Estimated by a model fitted to DFT

Task: estimate the estimated r2SCAN+rVV10 result for Re(0001) on Sr-ended SrHfO3(101) (orthorhombic perovskite structure) (remark: this method failed a lab check: a work of adhesion's change between two substrates).
Answer: work of separation W_sep 1 J m-2